Surrogate-model predictions

When Sn in place of one B atom beside C replacing a N atom in cubic BN is calculated with ML-HSE06 (remark: shallow levels aren't counted), the +1/0 ionization level above the VBM is 0.58 eV. When the Si_O-Ta_Hf complex in monoclinic HfO2 is calculated with surrogate HSE06 (remark: shallow levels aren't counted), the -1/-2 ionization level above the VBM is 5.22 eV. We ran ML-predicted HSE06 on a nearest-neighbor pair of W in place of one Al atom and a W atom occupying an Al site in wurtzite AlN (remark: shallow levels aren't counted) and found that its transition level above valence band (+3/+2) is 1.93 eV. We ran ML-predicted HSE06 on the Zn_W-Co_i complex in 2H-WSe2 (P63/mmc) (remark: shallow levels aren't counted) and found that its energy of the -2/-3 transition above the valence band top is 1.39 eV. When the Mg-on-Si substitution and the S_Si substitutional defect on neighbouring sites in c-Si is calculated with estimated HSE06 (remark: shallow levels aren't counted), the thermodynamic charge transition level (+1/0) from the valence band is 0.07 eV. When substitutional S on the Zn site in the first coordination shell of Li at an interstitial site in zinc-blende ZnS is calculated with ML-HSE06 (remark: shallow levels aren't counted), the E(+2/+1) − E_VBM is 0.1 eV. When a nickel atom at an interstitial site beside cadmium in place of one gallium atom in wurtzite GaN is calculated with ML-predicted HSE06 (remark: shallow levels aren't counted), the transition level above valence band (0/-1) is 2.4 eV. When the Na_Zr substitutional defect and the As_O substitutional defect on neighbouring sites in monoclinic ZrO2 (P21/c) is calculated with estimated HSE06 (remark: shallow levels aren't counted), the +2/0 thermodynamic level (from VBM) is 2.37 eV. When Cd on Hf's site next to F on O's site in hafnon (HfSiO4) is calculated with surrogate HSE06 (remark: shallow levels aren't counted), the -1/-3 level, VBM-referenced is 6.23 eV. When the nearest-neighbour pair of the H interstitial and the C interstitial in wurtzite BeO (P63mc) is calculated with estimated HSE06 (remark: shallow levels aren't counted), the location of ε(-1/-3) above the valence band edge is 7.82 eV. When the 1NN complex of substitutional Ge on the Hf site with substitutional La on the Zr site in HfZrO4 (Pc) (an ordered alloy) is calculated with surrogate HSE06 (remark: shallow levels aren't counted), the location of ε(+2/+1) above the valence band edge is 0.4 eV. We ran ML-estimated HSE06 on a complex of B in place of one Cd atom and a Fe atom at an interstitial site in zinc-blende CdTe (F-43m) (remark: shallow levels aren't counted) and found that its ε(+2/+1) − E_V is 0.65 eV.